A machine-learned model estimated all of the following values to approximate the stated functional; they are not calculations or measurements. Some random noise has been added.

In the surrogate HSE06 description of Ag at an interstitial site immediately neighbouring a single Sb atom replacing O in monoclinic ZrO2 (remark: all defects neutral), the binding energy is 2.8 eV.
Going by surrogate r2SCAN, the dopant segregation energy (positive if the dopant prefers the semiconductor interior to every interface site) for substitutional Be at the interface of HfRh on Si(111) (remark: an idealized interface) should be -2.17 eV.
[surrogate HSE06] The pair binding energy for a complex of Pd at an interstitial site and Fe substituting for B at nearest-neighbour separation in cubic BN (remark: all defects neutral) is about 3.1 eV.
Method: surrogate r2SCAN; property: dopant segregation energy (best interface site relative to the semiconductor interior, negative if the interface is preferred); structure: a single Ru interstitial at the interface of Si(111) with an overlayer of BeAu (remark: an idealized interface); value: -2.2 eV.
The interfacial segregation energy obtained with surrogate r2SCAN for the S-on-Ge substitution located at the Ge(111)/NbNi3 (relaxed from COD 1522733) boundary (remark: an idealized interface) is -2.5 eV.
For a system consisting of Nb(110)/Zr-ended orthorhombic perovskite-type CaZrO3(010) with 1.2e15 S atoms per square centimetre between film and substrate (remark: this method failed a lab check: a work of adhesion's change between two substrates), the surrogate r2SCAN+rVV10 work of separation is 0.8 J/m².
